Estimates, from a fitted model

For each compound: ML-estimated formation enthalpy [eV/atom]; ML-estimated Young's modulus [GPa]; ML-estimated thermal conductivity k [W/(m K)]
Ge5Au: 0.05, 80, 16.8
YbIO: -2.75, 60, 2.67
Sr2Gd3Cd4P7 (strontium gadolinium cadmium phosphide): -1.02, 91, 1.90
Zr15Si4: -0.56, 170, 10.6
SWO5: -1.70, 48.9, 3.31
SmFe11Mn [I4/mmm]: 0.00, 171, 11.9
K3Ti5O12 (potassium titanium oxide): -3.08, 130, 2.76
La2Cu intermetallic: -0.12, 35.8, 8.2
MoAs (molybdenum arsenide): -0.33, 265, 31.9
Sr2Pd3NAu6F25: -1.70, 30.7, 0.99
Yb5Sn3 intermetallic: -0.76, 68, 1.37
NbTe3 (niobium telluride): -0.43, 60, 8.8
Co4Al11 intermetallic: -0.42, 200, 10.3
SmFeI5 (samarium iron iodide): -1.03, 21.7, 0.54
Yb4EuB8 [I4/mmm]: -0.52, 163, 8.3
Si5Ir6: -0.63, 280, 20.5